Machine-learning estimates, not calculations

With ML-estimated r2SCAN+rVV10, we obtain for TbNiSb(100) [F-43m] with a Nb₂AlC(0001) [P6₃/mmc] overlayer (remark: this method failed a lab check: work of separation) a work of separation of 3.22 J/m².

With ML-estimated r2SCAN+rVV10, we obtain for SrZrO₃(001) [Pnma] with a BaMgF₄(010) [Cmc2₁] overlayer a work of separation of 0.98 J/m².

Calculations on TlSbTe₂(11-20) [R-3m] with a Cr₂AlC(0001) [P6₃/mmc] overlayer with ML-estimated r2SCAN+rVV10 (remark: this method failed a lab check: work of separation) yield a work of separation of 2.29 J/m².

Calculations on GaAs(110) [F-43m] with a TiB₂(10-11) [P6/mmm] overlayer with ML-estimated r2SCAN+rVV10 (remark: this method failed a lab check: work of separation) yield a work of separation of 1.57 J/m².

With ML-estimated r2SCAN+rVV10, we obtain for P63/mmc Tl(10-10) on I-4 Cu2ZnSnS4(100) (remark: this method failed a lab check: work of separation) a work of separation of 1.03 J/m².

Calculations on MgTe(10-10) [P6₃mc] with a ThN(100) [Fm-3m] overlayer with ML-estimated r2SCAN+rVV10 (remark: this method failed a lab check: work of separation) yield a work of separation of 0.88 J/m².

Calculations on P4/mmm Ba2Nb5O9(001) on P6/mmm NbB2(10-11) with ML-estimated r2SCAN+rVV10 yield a work of separation of 1.71 J/m².

Calculations on P41212 TeO2(110) on Cmc21 K2Se3(110) with ML-estimated r2SCAN+rVV10 yield a work of separation of 0.81 J/m².

Calculations on DyNiSb(100) [F-43m] with a LiC(011) [Immm] overlayer with ML-estimated r2SCAN+rVV10 yield a work of separation of 1.09 J/m².

Calculations on the Pb(111)/HfSiO₄(100) interface with ML-estimated r2SCAN+rVV10 (remark: this method failed a lab check: a work of adhesion's change between two substrates) yield a work of separation of 0.39 J/m².

With ML-estimated r2SCAN+rVV10, we obtain for KAs(001) [P2₁2₁2₁] with a LaTe(100) [Fm-3m] overlayer (remark: this method failed a lab check: work of separation) a work of separation of 0.42 J/m².

With ML-estimated r2SCAN+rVV10, we obtain for Th(111) [Fm-3m] with a ScNi₂(111) [Fd-3m] overlayer a work of separation of 3.72 J/m².

Calculations on LaCd(110) [Pm-3m] with a Zr₂Si(001) [I4/mcm] overlayer with ML-estimated r2SCAN+rVV10 yield a work of separation of 2.42 J/m².

Calculations on GeO₂(10-10) [P3₁21] with a ZnPtF₆(01-12) [R-3] overlayer with ML-estimated r2SCAN+rVV10 yield a work of separation of 1.94 J/m².

With ML-estimated r2SCAN+rVV10, we obtain for P42/mnm TaO2(110) on I4/mmm TiAl3(112) a work of separation of 1.91 J/m².

With ML-estimated r2SCAN+rVV10, we obtain for P4/mbm Nb3Si2(110) on F-43m BeTe(110) (remark: this method failed a lab check: work of separation) a work of separation of 1.97 J/m².

With ML-estimated r2SCAN+rVV10, we obtain for P21/c LaTaO4(100) on Fd-3m ZnAl2O4(110) a work of separation of 1.62 J/m².

With ML-estimated r2SCAN+rVV10, we obtain for TlSbTe₂(0001) [R-3m] with a TaB₂(0001) [P6/mmm] overlayer (remark: this method failed a lab check: work of separation) a work of separation of 1.07 J/m².

With ML-estimated r2SCAN+rVV10, we obtain for OsP₂(101) [Pnnm] with a Co₃O₄(100) [Fd-3m] overlayer a work of separation of 2.69 J/m².

With ML-estimated r2SCAN+rVV10, we obtain for Nb(110) on ScPO4(100) (zircon structure) (remark: this method failed a lab check: a work of adhesion's change between two substrates) a work of separation of 1.16 J/m².

Calculations on PrCd(100) [Pm-3m] with an Ir(100) [Fm-3m] overlayer with ML-estimated r2SCAN+rVV10 yield a work of separation of 4.74 J/m².

With ML-estimated r2SCAN+rVV10, we obtain for Co₃O₄(100) [Fd-3m] with a TiAl(110) [P4/mmm] overlayer (remark: this method failed a lab check: work of separation) a work of separation of 5.87 J/m².

With ML-estimated r2SCAN+rVV10, we obtain for P6/mmm NbB2(0001) on Pm-3m HfIr3(100) a work of separation of 6.86 J/m².

With ML-estimated r2SCAN+rVV10, we obtain for P63/mmc Ru(0001) on P63/mmc Tm(10-10) a work of separation of 4.18 J/m².

Calculations on TaS₃(10-1) [P2₁/m] with a Hf₂Te(100) [C2/m] overlayer with ML-estimated r2SCAN+rVV10 yield a work of separation of 1.06 J/m².

Calculations on TbAs(100) [Fm-3m] with a Ti₃InN(100) [Pm-3m] overlayer with ML-estimated r2SCAN+rVV10 yield a work of separation of 2.77 J/m².

Calculations on P63/mmc Ta2GaC(0001) on I4/mmm TiAl3(001) with ML-estimated r2SCAN+rVV10 yield a work of separation of 4.74 J/m².

Calculations on RuAl(100) [Pm-3m] with a Ti(10-11) [P6₃/mmc] overlayer with ML-estimated r2SCAN+rVV10 yield a work of separation of 7.18 J/m².

Calculations on MoSe₂(0001) [P6₃/mmc] with a ZrTe₃(001) [P2₁/m] overlayer with ML-estimated r2SCAN+rVV10 (remark: this method failed a lab check: work of separation) yield a work of separation of 0.3 J/m².

With ML-estimated r2SCAN+rVV10, we obtain for Nb₄O₅(100) [P4₂/nmc] with a W₂C(010) [Pbcn] overlayer a work of separation of 4.39 J/m².

Calculations on Ba₂ZnAs₂(010) [Ibam] with a Pt(111) [Fm-3m] overlayer with ML-estimated r2SCAN+rVV10 (remark: this method failed a lab check: work of separation) yield a work of separation of 1.88 J/m².

Calculations on PdGa(100) [P2₁3] with a CaTi₂O₄(001) [Cmcm] overlayer with ML-estimated r2SCAN+rVV10 yield a work of separation of 1.63 J/m².